These notes report only estimates from a machine-learned model of what the named methods would give, not calculations or measurements. Some random noise has been added.

In this work, the pair binding energy (neutral charge states, negative if unbound) for the nearest-neighbour pair of the N interstitial and Co on the Si sublattice in Si (Fd-3m) at the ML-HSE06 level is 1.5 eV.
ML-HSE06 | the P monovacancy adjacent to an extra Pt atom between lattice sites in zinc-blende GaP | neutral-pair binding energy (positive when the pair is more stable than its separate neutral parts) | 3.8 eV
Turning to an interface between Y5Si3 and Ge(001) containing the Ag_i defect (remark: an idealized interface), the ML-r2SCAN segregation energy (negative when the best interface site is more stable than a site inside the semiconductor) amounts to -3.1 eV.
Q: What is the ML-r2SCAN relaxed work of separation (cost per unit area of detaching the film, with the impurity on the more favourable face) for NiGe(210) (MnP structure) covered first with an amount of C equivalent to 0.37 ML and then with Cu(111) (remark: not checked against measurements)? A: 1.7 J/m2.
For the binding energy for a complex of interstitial Zr and one Hf atom in place of a host Ga atom at nearest-neighbour separation in GaP (remark: all defects neutral), the ML-HSE06 value is 0.6 eV.
As for the Ag(111)/rhombohedral perovskite-type LaAlO3(10-14) junction incorporating Cl at 0.36 monolayer coverage (remark: this method failed a lab check: a work of adhesion's change between two substrates), the relaxed adhesion energy (work per area to split the interface, minimized over which surface keeps the impurity) with ML-r2SCAN+rVV10 comes out at 0.9 J/m2.
For a pair of adjacent defects in silicon comprising one Pt atom in an interstitial position and a single Ag interstitial (remark: all defects neutral), the defect-defect binding energy expected from ML-HSE06 is 0.8 eV.
Our ML-HSE06 estimate of the attachment energy (one extra neutral interstitial joining a neutral cluster, positive if bound) for interstitial Ti held at a cluster of four Sn substituted next to a vacancy in Ge (Fd-3m) is 2.1 eV.
The ML-HSE06 defect-pair binding energy (all species neutral, positive for attraction) for polar orthorhombic HfO2 with Sc at an interstitial site sitting right next to the S-on-O substitution is 0.6 eV.
Density functional theory with ML-HSE06 puts the association energy (energy released on pairing, with all species neutral) for an interstitial Cu atom as a nearest neighbour of Ni occupying one Hf site in HfSiO4 (I41/amd) at 7.5 eV.
Turning to F substituting for P adjacent to F substituting for P in GaP (F-43m), the ML-HSE06 pair binding strength (energy by which the neutral pair lies below its separate neutral constituents) amounts to about 1.12 eV.
The complex binding energy (sum of the two neutral formation energies minus that of the neutral pair) that ML-HSE06 assigns to one Zr atom in an interstitial position with substitutional Ti on the Si site as its nearest neighbour in silicon is 1.5 eV.
With ML-r2SCAN+rVV10, the relaxed work of separation for the Rh(111)/CoSi(001) (FeSi structure) junction incorporating 8.4 O atoms per square nanometre (remark: this method has passed no lab check, and failed one on pairs that react) is 1.86 J/m².
The short answer is that the ML-r2SCAN dopant segregation energy (positive if the dopant prefers the semiconductor interior to every interface site) for a single B interstitial at the junction of ZrMo2 (relaxed from COD 1522745) and SiGe(110) (remark: an idealized interface) is about -3.82 eV.
The table lists the ML-HSE06 pair binding energy for substitutional B and the vanadium-on-Si substitution side by side in Si (Fd-3m) (remark: all defects neutral) as 1.5 eV.
In this work, the relaxed interfacial work of separation for Os(0001) on C-ended WC(0001) (tungsten carbide structure) with 4.6e14 atoms/cm² of N where the two meet (remark: this method has passed no lab check, and failed one on pairs that react) at the ML-r2SCAN+rVV10 level is about 4.73 J/m².
